- chalcopyrite MgSnP2, magnesium vacancy hopping, ion charge: 2, path: the easiest: ML-r2SCAN+rVV10 on a learned potential's paths migration energy barrier 0.98 eV
- MgPtIn in P-62m, Pt migration by the vacancy mechanism, path: the easiest: ML-r2SCAN on a learned potential's paths migration energy barrier 1.70 eV
- scottyite (BaCu2Si2O7), copper hopping between interstitial positions, ion charge: 2, path: the easiest: ML-HSE06 on a learned potential's paths migration energy barrier 0.72 eV
- CaAl2O4 in P21, Ca migration by the interstitial mechanism, charge: 2, path: the easiest: ML-r2SCAN on a learned potential's paths migration energy barrier 1.16 eV
- Co3Si5P in No. 164, phosphorus hopping between interstitial positions, path: the easiest: ML-r2SCAN on a learned potential's paths migration energy barrier 1.17 eV
- Y6Ge4O17 in No. 13, yttrium vacancy hopping, ion charge: 3, path: the easiest: ML-HSE06 on a learned potential's paths migration energy barrier 1.90 eV
- ordered HgGeSb0.5P1.5 in No. 5, mercury hopping between interstitial positions, ion charge: 2, path: the easiest: ML-HSE06 on a learned potential's paths migration energy barrier 0.49 eV
- Sr2MgSe3 in Pnma, Mg migration by the vacancy mechanism, charge: 2, path: the easiest: ML-HSE06 on a learned potential's paths migration energy barrier 1.53 eV
- KZr5S8 in No. 12, sulfur hopping between interstitial positions, path: the easiest: ML-r2SCAN on a learned potential's paths migration energy barrier 0.83 eV
- Ge2Pd2SN4O in No. 38, palladium vacancy hopping, ion charge: 3, path: the easiest: ML-r2SCAN on a learned potential's paths migration energy barrier 1.67 eV
- ordered Li2Al2.25In0.75Si2Sb in No. 123, lithium vacancy hopping, ion charge: 2, path: the easiest: ML-r2SCAN on a learned potential's paths migration energy barrier 0.72 eV
- Ho3Hf6Al6N4 in I4/mmm, N migration by the vacancy mechanism, path: the easiest: ML-r2SCAN on a learned potential's paths migration energy barrier 2.95 eV
- TiSnBi2O7 in No. 227, oxygen vacancy hopping, path: the easiest: ML-r2SCAN on a learned potential's paths migration energy barrier 0.69 eV
- CuAlO2 (cuprous aluminate) in No. 122, copper hopping between interstitial positions, ion charge: 1, path: the easiest: ML-HSE06 on a learned potential's paths migration energy barrier 0.01 eV
- Ti6C5O in No. 12, oxygen hopping between interstitial positions, path: the easiest: ML-r2SCAN on a learned potential's paths migration energy barrier 0.68 eV
- Ba5Bi6 in No. 65, bismuth vacancy hopping, path: the easiest: ML-r2SCAN on a learned potential's paths migration energy barrier 0.72 eV
- Ba4Mn3O10 in No. 64, barium vacancy hopping, ion charge: 2, path: the easiest: ML-r2SCAN+U on a learned potential's paths migration energy barrier 2.03 eV
- NiH5CN9 in No. 55, nickel vacancy hopping, ion charge: 2, path: the easiest: ML-r2SCAN on a learned potential's paths migration energy barrier 1.88 eV
- BiNb3O9 in No. 11, bismuth hopping between interstitial positions, ion charge: 3, path: the easiest: ML-HSE06 on a learned potential's paths migration energy barrier 1.67 eV
- RuFe3 in No. 194, iron vacancy hopping, path: the easiest: ML-r2SCAN on a learned potential's paths migration energy barrier 1.07 eV
- GeBO3 in C2, O migration by the vacancy mechanism, charge: -2, path: the easiest: ML-r2SCAN on a learned potential's paths migration energy barrier 0.88 eV
- CdTe (cadmium telluride) in No. 216, cadmium vacancy hopping, ion charge: 2, path: the easiest: ML-HSE06 on a learned potential's paths migration energy barrier 0.96 eV
- SrLaCuTe2S in Cmcm, Cu migration by the vacancy mechanism, charge: 1, path: the easiest: ML-HSE06 on a learned potential's paths migration energy barrier 0.81 eV
- Rh7Bi4S4 in No. 12, sulfur vacancy hopping, path: the easiest: ML-r2SCAN on a learned potential's paths migration energy barrier 2.74 eV
- Ba3ZrO5 in No. 62, barium vacancy hopping, ion charge: 2, path: the easiest: ML-HSE06 on a learned potential's paths migration energy barrier 1.10 eV
- Cu2TiO5 in No. 194, copper hopping between interstitial positions, path: the easiest: ML-r2SCAN on a learned potential's paths migration energy barrier 0.69 eV
- ZnBeAlPN4 in No. 33, nitrogen vacancy hopping, ion charge: -3, path: the easiest: ML-r2SCAN on a learned potential's paths migration energy barrier 2.35 eV
- Ag2CdHfO4 in No. 31, silver hopping between interstitial positions, ion charge: 1, path: the easiest: ML-HSE06 on a learned potential's paths migration energy barrier 0.09 eV
- Rb2KYBr6 in No. 14, potassium hopping between interstitial positions, ion charge: 1, path: the easiest: ML-r2SCAN+rVV10 on a learned potential's paths migration energy barrier 0.32 eV
- ordered Ga1.5Al0.5O3 in No. 148, oxygen vacancy hopping, ion charge: -2, path: the easiest: ML-r2SCAN on a learned potential's paths migration energy barrier 1.40 eV
- LaPdAl in P-62m, La migration by the vacancy mechanism, path: the easiest: ML-r2SCAN on a learned potential's paths migration energy barrier 1.09 eV
- Ca2Al3CrO8 in P21/m, Ca migration by the vacancy mechanism, charge: 2, path: the easiest: ML-r2SCAN on a learned potential's paths migration energy barrier 1.47 eV